formula & functional & remark & separation work [J m-2] \\
\hline
L10 NbIr(101)/orthorhombic TiGe$_2$(010) stack & ML-r2SCAN+rVV10 & this method failed a lab check & 3.48 \\